A fitted model's guesses (not simulated directly).

| Crystal | Symmetry | Method | G-modulus [GPa] |
|---|---|---|---|
| CSc3Se | P2_1/m | ML-r2SCAN | 57 |